Learned estimates of DFT results for real and hypothetical materials (not simulated directly):

Calculations on the In$_{0.25}$Ga$_{0.75}$As$_{0.25}$Sb$_{0.75}$/Al$_{0.8125}$In$_{0.1875}$As interface (substrate: InP(110)) with ML-HSE06+SOC (remark: this method failed a lab check) yield a ΔE$_v$ (In$_{0.25}$Ga$_{0.75}$As$_{0.25}$Sb$_{0.75}$ relative to In$_{0.1875}$Al$_{0.8125}$As) of 1.2 eV.
With ML-HSE06+SOC, we obtain for the AlSb/In$_{0.4375}$Al$_{0.5625}$As$_{0.875}$P$_{0.125}$ interface (substrate: InSb(110)) (remark: this method failed a lab check) a ΔE$_v$ (AlSb relative to In$_{0.4375}$Al$_{0.5625}$As$_{0.875}$P$_{0.125}$) of 0.1 eV.
Calculations on the Cd$_{0.4375}$Zn$_{0.5625}$Se/CdSe$_{0.875}$S$_{0.125}$ interface (substrate: InP(001)) with ML-HSE06+SOC (remark: this method failed a lab check) yield a ΔE$_v$ (Zn$_{0.5625}$Cd$_{0.4375}$Se relative to CdS$_{0.125}$Se$_{0.875}$) of 0.0 eV.
With ML-HSE06+SOC, we obtain for the Ga$_{0.9375}$Al$_{0.0625}$As/In$_{0.125}$Al$_{0.25}$Ga$_{0.625}$As$_{0.3125}$P$_{0.6875}$ interface (substrate: GaAs(001)) (remark: this method failed a lab check) a ΔE$_v$ (Al$_{0.0625}$Ga$_{0.9375}$As relative to In$_{0.125}$Al$_{0.25}$Ga$_{0.625}$As$_{0.3125}$P$_{0.6875}$) of 0.3 eV.
With ML-HSE06+SOC, we obtain for Si0.03125Ge0.875Sn0.09375/Si0.5Ge0.5 on Si(110) (remark: this method failed a lab check) a ΔE$_v$ (Si$_{0.03125}$Ge$_{0.875}$Sn$_{0.09375}$ relative to Si$_{0.5}$Ge$_{0.5}$) of 0.7 eV.
Calculations on the AlAs/Al$_{0.6875}$In$_{0.3125}$P interface (substrate: In$_{0.125}$Al$_{0.875}$As(001)) with ML-HSE06+SOC (remark: this method failed a lab check) yield a ΔE$_v$ (AlAs relative to In$_{0.3125}$Al$_{0.6875}$P) of 0.2 eV.
Calculations on the Cd$_{0.5625}$Zn$_{0.4375}$Se/Al$_{0.375}$In$_{0.625}$As interface (substrate: Zn$_{0.3125}$Cd$_{0.6875}$Se(001)) with ML-HSE06+SOC (remark: this method failed a lab check) yield a ΔE$_v$ (Zn$_{0.4375}$Cd$_{0.5625}$Se relative to In$_{0.625}$Al$_{0.375}$As) of -0.7 eV.
With ML-HSE06+SOC, we obtain for the AlSb$_{0.625}$As$_{0.375}$/Al$_{0.25}$In$_{0.75}$P interface (substrate: InAs(110)) (remark: this method failed a lab check) a ΔE$_v$ (AlAs$_{0.375}$Sb$_{0.625}$ relative to In$_{0.75}$Al$_{0.25}$P) of 0.4 eV.
Calculations on the Hg$_{0.0625}$Zn$_{0.5}$Cd$_{0.4375}$Se/Ga$_{0.5625}$Al$_{0.4375}$As interface (substrate: GaAs(001)) with ML-HSE06+SOC (remark: this method failed a lab check) yield a ΔE$_v$ (Hg$_{0.0625}$Zn$_{0.5}$Cd$_{0.4375}$Se relative to Al$_{0.4375}$Ga$_{0.5625}$As) of -0.5 eV.
Calculations on the Cd$_{0.375}$Hg$_{0.625}$S/Al$_{0.25}$In$_{0.75}$As interface (substrate: InP(001)) with ML-HSE06+SOC (remark: this method failed a lab check) yield a ΔE$_v$ (Hg$_{0.625}$Cd$_{0.375}$S relative to In$_{0.75}$Al$_{0.25}$As) of -0.7 eV.
Calculations on the In$_{0.25}$Al$_{0.75}$As$_{0.875}$P$_{0.125}$/Al$_{0.0625}$Ga$_{0.9375}$As$_{0.75}$P$_{0.25}$ interface (substrate: GaAs(001)) with ML-HSE06+SOC (remark: this method failed a lab check) yield a ΔE$_v$ (In$_{0.25}$Al$_{0.75}$As$_{0.875}$P$_{0.125}$ relative to Al$_{0.0625}$Ga$_{0.9375}$As$_{0.75}$P$_{0.25}$) of -0.3 eV.
With ML-HSE06+SOC, we obtain for In0.25Ga0.75As0.1875P0.8125/Al0.0625Ga0.9375As0.625Sb0.375 on AlAs0.4375Sb0.5625(001) (remark: this method failed a lab check) a ΔE$_v$ (In$_{0.25}$Ga$_{0.75}$As$_{0.1875}$P$_{0.8125}$ relative to Al$_{0.0625}$Ga$_{0.9375}$As$_{0.625}$Sb$_{0.375}$) of -0.4 eV.
Calculations on the Cd$_{0.5}$Zn$_{0.5}$Se/Mg$_{0.8125}$Zn$_{0.1875}$Se interface (substrate: In$_{0.75}$Ga$_{0.25}$P(110)) with ML-HSE06+SOC (remark: this method failed a lab check) yield a ΔE$_v$ (Zn$_{0.5}$Cd$_{0.5}$Se relative to Zn$_{0.1875}$Mg$_{0.8125}$Se) of 0.7 eV.
With ML-HSE06+SOC, we obtain for the Mg$_{0.625}$Zn$_{0.375}$Se/GaP interface (substrate: AlAs$_{0.4375}$P$_{0.5625}$(110)) (remark: this method failed a lab check) a ΔE$_v$ (Zn$_{0.375}$Mg$_{0.625}$Se relative to GaP) of -0.9 eV.
Calculations on the Al$_{0.5625}$Ga$_{0.4375}$As$_{0.625}$Sb$_{0.375}$/Ga$_{0.375}$In$_{0.625}$As interface (substrate: InP(001)) with ML-HSE06+SOC (remark: this method failed a lab check) yield a ΔE$_v$ (Al$_{0.5625}$Ga$_{0.4375}$As$_{0.625}$Sb$_{0.375}$ relative to In$_{0.625}$Ga$_{0.375}$As) of 0.1 eV.
Calculations on the Cd$_{0.8125}$Mg$_{0.1875}$S$_{0.8125}$Te$_{0.1875}$/In$_{0.75}$Ga$_{0.25}$P$_{0.625}$Sb$_{0.375}$ interface (substrate: GaSb(001)) with ML-HSE06+SOC (remark: this method failed a lab check) yield a ΔE$_v$ (Cd$_{0.8125}$Mg$_{0.1875}$S$_{0.8125}$Te$_{0.1875}$ relative to In$_{0.75}$Ga$_{0.25}$P$_{0.625}$Sb$_{0.375}$) of -1.1 eV.
Calculations on the Ga$_{0.875}$In$_{0.125}$As/ZnSe interface (substrate: GaAs(110)) with ML-HSE06+SOC (remark: this method failed a lab check) yield a ΔE$_v$ (In$_{0.125}$Ga$_{0.875}$As relative to ZnSe) of 1.0 eV.
Calculations on the Ga$_{0.375}$Al$_{0.625}$P/Ga$_{0.9375}$In$_{0.0625}$As interface (substrate: GaP(001)) with ML-HSE06+SOC (remark: this method failed a lab check) yield a ΔE$_v$ (Al$_{0.625}$Ga$_{0.375}$P relative to In$_{0.0625}$Ga$_{0.9375}$As) of -1.1 eV.
With ML-HSE06+SOC, we obtain for Al0.125Ga0.875N/In0.125Al0.625Ga0.25N on GaN(10−10) (remark: this method failed a lab check) a ΔE$_v$ (Al$_{0.125}$Ga$_{0.875}$N relative to In$_{0.125}$Al$_{0.625}$Ga$_{0.25}$N) of 0.2 eV.
Calculations on the Si/Ge$_{0.21875}$Si$_{0.78125}$ interface (substrate: Ge(110)) with ML-HSE06+SOC (remark: this method failed a lab check) yield a ΔE$_v$ (Si relative to Si$_{0.78125}$Ge$_{0.21875}$) of -0.1 eV.
Calculations on In0.125Ga0.875As0.25Sb0.75/In0.25Al0.75As0.4375Sb0.5625 on GaSb(110) with ML-HSE06+SOC (remark: this method failed a lab check) yield a ΔE$_v$ (In$_{0.125}$Ga$_{0.875}$As$_{0.25}$Sb$_{0.75}$ relative to In$_{0.25}$Al$_{0.75}$As$_{0.4375}$Sb$_{0.5625}$) of 0.4 eV.
With ML-HSE06+SOC, we obtain for the Al$_{0.0625}$Ga$_{0.9375}$As$_{0.5}$P$_{0.375}$Sb$_{0.125}$/Ge$_{0.53125}$Si$_{0.46875}$ interface (substrate: Si$_{0.72}$Ge$_{0.28}$(001)) (remark: this method failed a lab check) a ΔE$_v$ (Al$_{0.0625}$Ga$_{0.9375}$As$_{0.5}$P$_{0.375}$Sb$_{0.125}$ relative to Si$_{0.46875}$Ge$_{0.53125}$) of 0.0 eV.
With ML-HSE06+SOC, we obtain for Cd0.0625Mg0.9375Se/AlAs0.125Sb0.875 on InP(001) (remark: this method failed a lab check) a ΔE$_v$ (Cd$_{0.0625}$Mg$_{0.9375}$Se relative to AlAs$_{0.125}$Sb$_{0.875}$) of -2.2 eV.
With ML-HSE06+SOC, we obtain for the Ge$_{0.34375}$Si$_{0.65625}$/In$_{0.125}$Ga$_{0.875}$As$_{0.4375}$Sb$_{0.5625}$ interface (substrate: InP(001)) (remark: this method failed a lab check) a ΔE$_v$ (Si$_{0.65625}$Ge$_{0.34375}$ relative to In$_{0.125}$Ga$_{0.875}$As$_{0.4375}$Sb$_{0.5625}$) of -0.2 eV.